Every entry in this file is a machine-learned estimate of what the listed functional would return, not a calculated or measured result. Some random noise has been added.

The attachment energy (one extra neutral interstitial joining a neutral cluster, positive if bound) that ML-predicted HSE06 assigns to one Zn atom in an interstitial position attached to a monovacancy with four Si substituted in its first shell in α-Ge is 5.0 eV.
The entry for Br on Si's site next to interstitial Pd in diamond cubic Si (Fd-3m) records the ML-predicted HSE06 binding energy Eb for neutral pair from neutral constituents (> 0 is attractive) as 2.1 eV.
With exchange and correlation described by ML-predicted HSE06, the stepwise interstitial binding energy for Cu at an interstitial site held at a vacant site bordered by two Bi in substitutional positions in diamond cubic silicon (Fd-3m, no. 227) (remark: all defects neutral) is 2.63 eV.
With exchange and correlation described by ML-predicted HSE06, the binding energy (positive = bound) for neutral pair from neutral constituents for a substitutional carbon impurity paired with a substitutional strontium impurity in α-germanium is about 1.6 eV.
Turning to the manganese–arsenic complex (MnSi–AsSi) in elemental silicon (Si), the ML-predicted HSE06 pairing energy (positive means attraction) for neutral pair from neutral constituents amounts to 1.9 eV.
In the case of the vacancy-centred GaSn3V cluster in diamond cubic silicon, the overall cluster binding energy (all species neutral, positive when more stable than the fully separated parts) from ML-predicted HSE06 is about 3.7 eV.
As for diamond cubic elemental silicon containing the F_i defect attached to the S3V cluster, the incremental binding energy (separate cluster and interstitial minus the combined complex, all neutral) with ML-predicted HSE06 comes out at about 3.2 eV.
Entry for a Ba dopant on a Ge site next to interstitial Cr (Ba_{Ge}–Crᵢ) in zinc blende GeSi (F-43m, #216, ordered arrangement of the alloy atoms): ML-predicted HSE06 binding energy (positive if they attract) (between neutral defects) = 2.2 eV.
The predicted vacancy-dopant cluster binding energy (amount by which the neutral cluster lies below all its isolated neutral parts) for the vacancy-dopant cluster GeNV in Si-I, using ML-predicted HSE06, is 3.0 eV.
With exchange and correlation described by ML-predicted HSE06, the binding energy of the added interstitial for diamond cubic Si (Fd-3m) containing an extra Pd atom between lattice sites attached to the As2V complex (remark: all defects neutral) is 3.15 eV.
